Machine-learning estimates for known or invented materials (not simulated directly):

- triclinic Ba6ScMo2H21 (space group #2): ML-DFT (r2SCAN) effective mass of holes 19.9 m₀
- CsY2CuO3F4 (space group Cmc21): ML-r2SCAN+U effective mass of holes 3.7 m₀